* copper zinc silicon sulfide in Pmn2₁, no. 31, temperature: 300 K: ML-r2SCAN median lifetime (heat carriers) 57 ps
* Mg(SeH)F in Pnma, no. 62, temperature: 300 K: ML-r2SCAN median lifetime (heat carriers) 7.2 ps
* Rb₄LaYPu₂Te₈ in P2₁, no. 4, temperature: 300 K: ML-r2SCAN median lifetime (heat carriers) 12.8 ps
* ruthenium vanadium oxide RuV₄O₁₂ in C2, no. 5, temperature: 300 K: ML-r2SCAN median lifetime (heat carriers) 1.91 ps
* yttrium tantalate in P2₁/c, no. 14, temperature: 300 K: ML-r2SCAN median lifetime (heat carriers) 4.3 ps
* Ba2MnAsO in P21/m, at 300 K: ML-r²SCAN+rVV10 median lifetime (heat carriers) 13.2 ps
* MnHf7Zr8O32 in Fmm2, at 300 K: ML-r2SCAN median lifetime (heat carriers) 2.32 ps
* lithium copper fluoride LiCuF₆ in R3̄, no. 148, temperature: 300 K: ML-r²SCAN+rVV10 median lifetime (heat carriers) 4.3 ps
* BaMg3TiN4 in Cm, at 300 K: ML-r2SCAN median lifetime (heat carriers) 13.9 ps
* monoclinic barium orthotitanate, temperature: 300 K: ML-r2SCAN median lifetime (heat carriers) 4.6 ps
* Na2TiO3 in C2/c, at 300 K: ML-r2SCAN median lifetime (heat carriers) 6.5 ps
* AgCuZnGeS₄ in I4̄, no. 82, temperature: 300 K: ML-r²SCAN+rVV10 median lifetime (heat carriers) 24.4 ps
* strontium diphosphate in C2/m, no. 12, temperature: 300 K: ML-r2SCAN median lifetime (heat carriers) 4.3 ps
* zinc manganese fluoride Zn₃MnF₈ in Cm, no. 8, temperature: 300 K: ML-r²SCAN+U median lifetime (heat carriers) 3.05 ps
* YSc₃Te₅Se in I4/m, no. 87, temperature: 300 K: ML-r²SCAN+rVV10 median lifetime (heat carriers) 13.0 ps
* dysprosium indium gallium sulfide Dy₆InGaS₁₂ in P3m1, no. 156, temperature: 300 K: ML-r2SCAN median lifetime (heat carriers) 18.7 ps